Properties predicted by machine learning for known or invented materials (not calculations).

When CrIrPd2 (space group No. 47) is calculated with ML-r²SCAN, the maximum plasma energy ħω_p is 4.9 eV. We ran ML-r2SCAN shifted to the HSE06 gap on Ba2Pb2Cu2TaO8Cl (space group No. 123) and found that its index of refraction along c at a wavelength of 589 nm is 2.2. We ran ML-GGA-PBEsol on Sc2Mn2FePtW2 (space group No. 71) and found that its energetic preference for ferromagnetism over the lowest-lying alternative ordering is -5 meV per magnetic atom. When MgVPt4 (space group No. 123) is calculated with ML-r²SCAN, the atomic volume is 15 A^3/atom. We ran ML-r2SCAN shifted to the HSE06 gap on Sr3La2Y2Be3H4O10 (space group No. 15) and found that its Abbe coefficient is 38. We ran ML-HSE on a Cl-on-S substitution (Cl_S) in BaZrS3 (space group No. 62) (remark: further charges may be stable) and found that its (1+/0) defect level below the bottom of the conduction band is 0.0 eV. When Ca2TiPd3Sb4 (space group No. 115) is calculated with ML-r²SCAN, the atomic volume is 23 A^3/atom. We ran ML-r2SCAN+rVV10 and r2SCAN on RbLuMgSe3 (space group Cmcm) and found that its E_bind of the hole polaron is 65 meV. We ran ML-r2SCAN+SOC on RbTl2GaSe3 (space group No. 11) and found that its SOC-corrected r2SCAN band gap is 1.5 eV. When a Cl vacancy defect (Vac_Cl) in Ca3NCl3 (space group No. 221) (in the growth regime where the defect forms most readily) is calculated with ML-r2SCAN+rVV10 with HSE06 band edges (remark: further charges may be stable), the ΔEf(q = 0) with the Fermi energy at the VBM is 0.8 eV. When LiAcMo2O8 (space group No. 82) is calculated with ML-r²SCAN, the electron DOS effective mass is 5 m₀. We ran ML-HSE on In4As2S3 (space group No. 164) and found that its predicted fundamental gap including spin–orbit effects is 0.4 eV. When Gd6OsO12 (space group No. 148) (300 K) is calculated with ML-r²SCAN, the median lifetime of heat-carrying phonons is 15 ps. We ran ML-r²SCAN on AlSn2GeN5 (space group No. 4) and found that its cohesive energy (E_coh) is 4.5 eV per atom. We ran ML-r2SCAN+rVV10 shifted to the HSE06 gap on Cs3Mn2Cd3Se7 (space group No. 84) and found that its static refractive index n(0) is 2.4. We ran ML-r²SCAN on MgZrAu2Zn2 (space group No. 164) and found that its cohesive energy (E_coh) is 3.3 eV per atom. We ran ML-r2SCAN+rVV10 on Y3C (space group Immm) and found that its elastic stiffness C66 is 38 GPa. We ran ML-r2SCAN+rVV10 on RuAs3O7 (space group Cmcm) and found that its E is 102 GPa. We ran ML-r2SCAN+rVV10 on LaY2Te3 (space group No. 71) and found that its reflectivity at 633 nm is 35 %. When Mg3MnGa7Fe6 (space group No. 59) is calculated with ML-r²SCAN, the perceptual lightness L* is 80. When Zr3NbBi (space group No. 12) is calculated with ML-r²SCAN, the Fermi velocity vF (rms) is 2.5 ×10⁵ m/s. When Ca5Ga3Mo6Pt6 (space group R-3m) is calculated with ML-r²SCAN, the atomization energy per atom with SOC is 4.7 eV per atom. We ran ML-r²SCAN on Ca2Pd4AgSi3 (space group No. 115) and found that its lowest principal unscreened plasma frequency is 4.2 eV. We ran ML-r²SCAN on Fr5Er4Si4O16F (space group No. 82) and found that its maximum k_t² is 0.0 %.